Surrogate-model predictions:

We ran ML-r²SCAN on Mn3P2Pb2Se8S (Pnma) and found that its direction-averaged phonon thermal conductivity of the isotopically pure crystal at room temperature from the Boltzmann transport equation with r2SCAN is 0.55 W m-1 K-1.

When ZrCoAs (F-43m) (temperature: 300) is calculated with ML-r²SCAN, the direction-averaged phonon thermal conductivity of the isotopically pure crystal at room temperature from the Boltzmann transport equation with r2SCAN is 24.3 W m-1 K-1.

When AlGeAs (P3m1) is calculated with ML-r²SCAN, the direction-averaged phonon thermal conductivity of the isotopically pure crystal at room temperature from the Boltzmann transport equation with r2SCAN is 55 W m-1 K-1.

When Al4CaSrO8 (Aem2) (300 K) is calculated with ML-r²SCAN, the phonon thermal conductivity of the isotopically pure crystal is 2.43 W m-1 K-1.

When CaSrCs2Sb2 (R3m) is calculated with ML-r2SCAN+rVV10, the direction-averaged phonon thermal conductivity of the isotopically pure crystal at room temperature from the Boltzmann transport equation with r2SCAN is 0.83 W m-1 K-1.

When Pt3PbO8 (P2/m) (temperature: 300) is calculated with ML-r²SCAN, the direction-averaged phonon thermal conductivity of the isotopically pure crystal at room temperature from the Boltzmann transport equation with r2SCAN is 33 W m-1 K-1.

When cubic double perovskite MoMgSr2O6 (300 K) is calculated with ML-r²SCAN, the phonon thermal conductivity of the isotopically pure crystal is 4.1 W m-1 K-1.

When HgIn2Ca2Sb2As2 (C2/m) (300 K) is calculated with ML-r2SCAN+rVV10, the phonon thermal conductivity of the isotopically pure crystal is 0.83 W m-1 K-1.